trigonal Ge3SiO8 (P3_221), neutral Si-site vacancy, under silicon-rich conditions | ML-r2SCAN meta-GGA | formation energy E_f: 13.63 eV